Estimates for ideal, clean interfaces

At the ML-r2SCAN+rVV10 level, a HfMo2 (111)/BaAgP (0001) junction (remark: this method failed a lab check: work of separation) shows a W_sep of 1.71 J/m².